Estimated by a model fitted to DFT

[ML-r²SCAN+rVV10] tetragonal Ni3P(110)/rhombohedral NiS(11-20) interface: work of separation per unit area = 1.79 J m⁻²
[ML-r²SCAN+rVV10] cubic YNi2(100)/hexagonal Ti5Si3(10-10) interface: work of separation per unit area = 3.73 J m⁻²
[ML-r²SCAN+rVV10] GaPO4(01−12) covered by Nb(110) (remark: this method failed a lab check: a work of adhesion's change between two substrates): interface separation energy = 2.27 J m⁻²
[ML-r²SCAN+rVV10] tetragonal CoSn2(110)/cubic SrHg(100) interface: work of separation per unit area = 1.97 J m⁻²
[ML-r²SCAN+rVV10] cubic Al(111)/cubic AlP(111)B interface (remark: this method failed a lab check: work of separation): work of separation per unit area = 1.01 J m⁻²
[ML-r²SCAN+rVV10] rhombohedral Bi(0001)/cubic NbIr3(100) interface: work of separation per unit area = 2.77 J m⁻²
[ML-r²SCAN+rVV10] hexagonal Ti(0001)/cubic MgRh2O4(111) interface (remark: this method failed a lab check: work of separation): work of separation per unit area = 4.84 J m⁻²
[ML-r²SCAN+rVV10] cubic Fe(111)/cubic AcH2(111) interface: work of separation per unit area = 2.8 J m⁻²
[ML-r²SCAN+rVV10] monoclinic ZnSiO3(100)/monoclinic La2Si2O7(001) interface: work of separation per unit area = 1.74 J m⁻²
[ML-r²SCAN+rVV10] La(001) on Al-ended Ti3AlC2(0001) (312 MAX structure) (remark: this method has passed no lab check, and failed one on pairs that react): interface separation energy = 2.22 J m⁻²
[ML-r²SCAN+rVV10] cubic Mo(100)/monoclinic Lu2Si2O7(010) interface (remark: this method failed a lab check: work of separation): work of separation per unit area = 1.9 J m⁻²
[ML-r²SCAN+rVV10] WO3(−101) covered by Be(0001) (remark: this method failed a lab check: a work of adhesion's change between two substrates): interface separation energy = 1.25 J m⁻²
[ML-r²SCAN+rVV10] tetragonal YSi2(001)/tetragonal BaHCl(001) interface (remark: this method failed a lab check: work of separation): work of separation per unit area = 0.36 J m⁻²
[ML-r²SCAN+rVV10] cubic YB6(111)/rhombohedral Ba3P2O8(0001) interface (remark: this method failed a lab check: work of separation): work of separation per unit area = 0.62 J m⁻²
[ML-r²SCAN+rVV10] tetragonal FeNi(101)/rhombohedral MoS2(0001) interface (remark: this method failed a lab check: work of separation): work of separation per unit area = 1.25 J m⁻²
[ML-r²SCAN+rVV10] Ibam V6Si5(110) on Im-3m Li(110): work of separation per unit area = 2.18 J m⁻²
[ML-r²SCAN+rVV10] Pm-3n Nb3Te(110) on Pnma Ca2Si(011) (remark: this method failed a lab check: work of separation): work of separation per unit area = 2.18 J m⁻²
[ML-r²SCAN+rVV10] TiO2(112) (I4_1/amd)/monoclinic InGa3N4(010) [wurtzite (11-20)] interface: work of separation per unit area = 2 J m⁻²
[ML-r²SCAN+rVV10] cubic YB6(111)/rhombohedral CaSnO3(0001) interface (remark: this method failed a lab check: work of separation): work of separation per unit area = 0.84 J m⁻²
[ML-r²SCAN+rVV10] cubic LaMg3(100)/cubic ScPt3(100) interface: work of separation per unit area = 3.65 J m⁻²
[ML-r²SCAN+rVV10] tetragonal CuAl2(110)/cubic ScAl3(100) interface: work of separation per unit area = 2.34 J m⁻²
[ML-r²SCAN+rVV10] TaN(10-11) (P-6m2)/trigonal Sm2O2Se(01-11) interface (remark: this method failed a lab check: work of separation): work of separation per unit area = 2.61 J m⁻²
[ML-r²SCAN+rVV10] tetragonal ZrSiO4(110)/tetragonal LaSF(001) interface: work of separation per unit area = 0.47 J m⁻²
[ML-r²SCAN+rVV10] P63/mmc Zr2InN(10-10) on C2221 Y3TaO7(110) (remark: this method failed a lab check: work of separation): work of separation per unit area = 1.39 J m⁻²